Learned estimates of DFT results for known or invented materials.

Q: What does ML-r²SCAN+rVV10 give for tin monoxide (001) on monoclinic bismuth vanadate (11-1) (remark: this method failed a lab check)?
A: The work per unit area to separate the interface into two free surfaces is 0.3 J/m².